Machine-learning estimates, not calculations

[surrogate HSE] monoclinic HfO2, Ca-Br pair (Ca_Hf–Br_O) (remark: shallow levels aren't counted): (3+/+) defect level above the top of the valence band = 0.61 eV